Estimated by a model fitted to DFT

[ML-predicted HSE06] rutile SnO2, O on Sn's site next to interstitial Cr: binding energy associated with O_Sn(-1) + Cr_i(+1) → O_Sn–Cr_i(0) = 4.1 eV
[surrogate HSE06] monoclinic Ga2O3, Sn_Ga-Ga_i complex (remark: shallow levels aren't counted): CBM-referenced depth of ε(+4/+2) = 1.08 eV
[estimated HSE06] wurtzite GaN (P63mc), nearest-neighbor pair of interstitial potassium and arsenic at a gallium site (remark: shallow levels aren't counted): +3/+1 charge-state transition energy above the VBM = 1.86 eV
[ML-HSE06] diamond cubic Si (Fd-3m), P-on-Si substitution and the Cr_i defect on neighbouring sites: binding energy (positive if they attract) (P_Si(+1) + Cr_i(0) → P_Si–Cr_i(+1)) = 0.13 eV
[estimated HSE06] 2H-MoS2 (P63/mmc), F interstitial immediately neighbouring Cl substituting for S: binding energy (Fermi level at the valence band's top) = 0.73 eV
[surrogate HSE06] cubic ZnS, 1NN complex of an interstitial Ni atom with the V_Zn defect (remark: shallow levels aren't counted): transition level above valence band (+2/0) = 0.25 eV
[ML-predicted HSE06] crystalline InGaZnO4, with Ga and Zn ordered in rows, Sn at a site normally held by Zn with Br occupying one O site as its nearest neighbour (remark: shallow levels aren't counted): (+3/+1) level measured from the valence band maximum = 2.69 eV
[ML-estimated HSE06] monoclinic ZrO2, N_O substitutional defect next to Ba occupying one Zr site: stabilization energy of the pair in Ba_Zr(-2) + N_O(+2) → Ba_Zr–N_O(0) = 1.82 eV
[ML-HSE06] zinc-blende InP, single B atom replacing In paired with B occupying one In site at nearest-neighbour distance: binding energy (attraction positive) for B_In(0) + B_In(0) → B_In–B_In(0) = -0.24 eV
[surrogate HSE06] 4H-SiC (P63mc), Mn_i-N_i complex: binding energy evaluated at the valence band's top = 0.91 eV
[estimated HSE06] hexagonal La2O3, pair made of vanadium in an interstitial position and a Hf atom occupying a La lattice site: pair binding energy (isolated defects minus complex) for (Hf_La–vanadium_i)′′ formed from Hf_La′ + vanadium_i′ = 0.88 eV
[ML-HSE06] zinc-blende GaSb, Hf_Ga–V_Ga pair in charge state +1: kinetic barrier to long-range diffusion = 1.98 eV
[ML-estimated HSE06] wurtzite AlN (P63mc), Sn_Al-H_i complex: binding energy evaluated at the conduction band's bottom = -0.09 eV
[estimated HSE06] bixbyite In2O3 (Ia-3), S_O-Li_i pair (remark: shallow levels aren't counted): transition level above valence band (+5/+3) = 0.53 eV
[ML-predicted HSE06] hexagonal GeO2, empty O lattice site with the K interstitial as its nearest neighbour: association energy for v_O(0) + K_i(-1) → v_O–K_i(-1) = 0.58 eV
[ML-HSE06] Sc2O3 (Ia-3), interstitial Zr atoms [+4], bixbyite: activation energy for migration = 2.22 eV